Machine-learning estimates, not calculations

Within ML-predicted HSE06, a defect pair of Be replacing B and In replacing B in BN (F-43m) (remark: shallow levels aren't counted) is found to have an ε(0/-) − Ev of 1.25 eV.
Within ML-predicted HSE06, a defect pair of Ge replacing Hf and Mg replacing Hf in ordered Hf₀.₅Zr₀.₅O₂ (Pc) (ordered alloy) is found to have an Eb (energy cost of separating the pair) for neutral defects of 0.94 eV.
Mg on Si's site next to interstitial F in 4H-SiC (P63mc) was studied in ML-estimated HSE06 (remark: shallow levels aren't counted), where its ε(-/3-) − Ev equals 2.28 eV.
A defect pair of As replacing In and Cl at an interstitial site in InP was studied in ML-HSE06, where its Eb (energy cost of separating the pair) for neutral defects equals 1.02 eV.
Within ML-HSE06, Nb on Sn's site next to Sc on Sn's site in α-SnO (P4/nmm) is found to have an Eb (energy cost of separating the pair) for (Nb_{Sn}-Sc_{Sn})× formed from Nb_{Sn}• + Sc_{Sn}′ of 0.33 eV.
Within estimated HSE06, a defect pair of F replacing As and Zr replacing Ga in GaAs is found to have an Eb (energy cost of separating the pair) for Fermi energy at the conduction band edge of 1.57 eV.
A defect pair of Nb replacing Hf and Ta replacing Hf in monoclinic HfO₂ was studied in ML-predicted HSE06 (remark: shallow levels aren't counted), where its Ec − ε(+/0) equals 1.44 eV.
Ga on Zn's site next to interstitial Fe in ZnTe (F-43m) was studied in ML-estimated HSE06, where its Eb (energy cost of separating the pair) for Fermi energy at the conduction band edge equals 0.26 eV.
Within ML-estimated r2SCAN, S-vacancy-assisted migration of S-site As in ZnS (F-43m) (zinc-blende, q=+1) is found to have a migration barrier of 1.9 eV.
A defect pair of Cu replacing Zr and F at an interstitial site in monoclinic ZrO₂ was studied in ML-estimated HSE06 (remark: shallow levels aren't counted), where its ε(+/0) − Ev equals 0.31 eV.
Within ML-HSE06, a defect pair of Mo replacing Zn and Cl at an interstitial site in ZnSe is found to have an Eb (energy cost of separating the pair) for (Mo_{Zn}-Clᵢ)× formed from Mo_{Zn}• + Clᵢ′ of 0.83 eV.
A defect pair of Ga replacing O and Na replacing Cu in cuprite Cu₂O was studied in surrogate HSE06, where its Eb (energy cost of separating the pair) for (Ga_{O}-Na_{Cu})• formed from Ga_{O}• + Na_{Cu}× equals 0.25 eV.
Within ML-predicted HSE06, a defect pair of Cd replacing Ga and F replacing O in InGaZnO₄ (P2/m) (ordered alloy) (remark: shallow levels aren't counted) is found to have an ε(+/0) − Ev of 0.27 eV.
Within ML-predicted r2SCAN, N-vacancy-assisted migration of N-site S in AlN (q=0) is found to have a migration barrier of 5.25 eV.
Within surrogate HSE06, migration of the H interstitial in SiO₂ (P3₂21) (α-quartz, q=-1) is found to have a migration barrier of 0.82 eV.
A defect pair of Fe replacing Al and Si replacing Al in theta-Al₂O₃ was studied in ML-predicted HSE06, where its Eb (energy cost of separating the pair) for neutral defects equals 2.95 eV.
Fe on Ga's site next to Ti on Ga's site in β-Ga2O3 (C2/m) was studied in surrogate HSE06 (remark: shallow levels aren't counted), where its Ec − ε(2+/+) equals 3.83 eV.
Within ML-estimated HSE06, the Ge–vacancy pair in Si is found to have an Eb (energy cost of separating the pair) for (Ge_{Si}-V_{Si})× formed from Ge_{Si}× + V_{Si}× of 0.43 eV.
A defect pair of N replacing S and Te replacing S in 2H-MoS₂ (P6₃/mmc) was studied in surrogate HSE06, where its Eb (energy cost of separating the pair) for (N_{S}-Te_{S})× formed from N_{S}× + Te_{S}× equals 0.2 eV.
Within estimated HSE06, Al on Si's site next to Nb on Hf's site in HfSiO4 (I41/amd) (remark: shallow levels aren't counted) is found to have an ε(0/-) − Ev of 4.17 eV.
Within ML-estimated r2SCAN, migration of the Ge interstitial in YF₃ (Pnma) (orthorhombic, q=+4) is found to have a migration barrier of 2.08 eV.
Within estimated HSE06, a defect pair of P replacing O and Sn replacing Zn in ZnO is found to have an Eb (energy cost of separating the pair) for neutral defects of 2.49 eV.
Within surrogate HSE06, Ni migration by the interstitial mechanism in C (Fd-3m) (diamond-cubic, charge +1) is found to have a migration barrier of 0.46 eV.
Within surrogate HSE06, N on O's site next to S on O's site in hexagonal La2O3 (P-3m1) (remark: shallow levels aren't counted) is found to have an ε(3+/+) − Ev of 2.13 eV.
A defect pair of Sr replacing Ga and a Ga vacancy in GaN was studied in surrogate HSE06, where its Eb (energy cost of separating the pair) for (Sr_{Ga}-V_{Ga})× formed from Sr_{Ga}′ + V_{Ga}• equals 2.28 eV.
Within ML-estimated HSE06, interstitial Fe next to interstitial H in zinc-blende SiGe (F-43m) (an ordered alloy) is found to have an Eb (energy cost of separating the pair) for Fermi energy at the conduction band edge of 0.42 eV.
Within ML-estimated r2SCAN, migration of the vanadium interstitial in GeO₂ (P3₁21) (α-quartz, q=+5) is found to have a migration barrier of 1.33 eV.
A defect pair of Mg replacing Si and Sn replacing Si in β-Si₃N₄ was studied in ML-estimated HSE06, where its Eb (energy cost of separating the pair) for (Mg_{Si}-Sn_{Si})× formed from Mg_{Si}× + Sn_{Si}× equals 0.33 eV.
Within surrogate HSE06, Be on Ge's site next to Hf on Ge's site in diamond-cubic Ge (Fd-3m) (remark: shallow levels aren't counted) is found to have an ε(-/2-) − Ev of 0.19 eV.
A defect pair of N replacing O and Te replacing O in cubic Y₂O₃ was studied in ML-estimated HSE06 (remark: shallow levels aren't counted), where its ε(+/0) − Ev equals 2.66 eV.
B-vacancy-assisted migration of B-site Hf in BAs (F-43m) (zinc-blende, q=-2) was studied in ML-r2SCAN, where its migration barrier equals 3.76 eV.
Within ML-HSE06, a defect pair of Zn replacing Mg and Zr replacing Mg in MgO (remark: shallow levels aren't counted) is found to have an ε(0/-) − Ev of 6.2 eV.